compound & symmetry & functional & estimated energy band gap [eV] \\
\hline
Cu4Mn2RbKCl12 & P2_1, monoclinic & ML-r2SCAN+U+rVV10 & 0.10 \\